Neural-network predictions for possibly hypothetical materials:

formula & symmetry & case & functional & remark & transition level above valence band (+1/0) [eV] \\
\hline
ordered In$_{0.25}$Ga$_{0.75}$N & P-43m & interstitial hydrogen (H$_{i}$) & ML-HSE06 & further charges may be stable & 2.12 \\